crystal & space group & theory & stiffness coefficient c12 [GPa] \\
\hline
Ra3MgAu5 & Pmmn, no. 59 & ML-r²SCAN & 32 \\
Y2Co2Sn & C2/c & ML-r²SCAN & 56 \\
CaSrP4O12 & P-1, no. 2 & ML-r2SCAN+U & 32 \\
RbCsN4O4Cl6 & C2/c & ML-r2SCAN+rVV10 & 11 \\
Ba5P2O2 & Ima2, no. 46 & ML-r2SCAN+rVV10 and r2SCAN & 30 \\
ErPtGa & P-62m, no. 189 & ML-r²SCAN & 94 \\
HfMnAl4C5 & P-31m, no. 162 & ML-r²SCAN & 111 \\
W2Ag5Pt & Amm2 & ML-r²SCAN & 104 \\
Ba2GaSn2 & C2/m, no. 12 & ML-r²SCAN & 21 \\
Sr3Mg2Ga4 & C2/m & ML-r²SCAN & 24 \\
Ir2Ga2Al & I-4 & ML-r²SCAN & 148 \\
Ca8Ho2SnTe2Se10 & I4/mmm, no. 139 & ML-r2SCAN+rVV10 & 28 \\